Surrogate-model predictions

{"compound": "HfO2", "space_group": "Pca21", "system": "Sr on Hf's site next to W on Hf's site", "method": "estimated HSE06 hybrid DFT", "association energy (> 0 is attractive) for Fermi level at the conduction band minimum [eV]": -1.16}
{"compound": "wurtzite AlN", "space_group": "P63mc", "system": "Ge on Al's site next to interstitial Be", "method": "ML-predicted HSE06 hybrid DFT", "association energy (> 0 is attractive) for (Ge_Al-Be_i)[3+] from Ge_Al[+] + Be_i[2+] [eV]": -1.24}